CsKAgSb in P21/m / ML-r2SCAN+rVV10 / electron band mass 0.4 m₀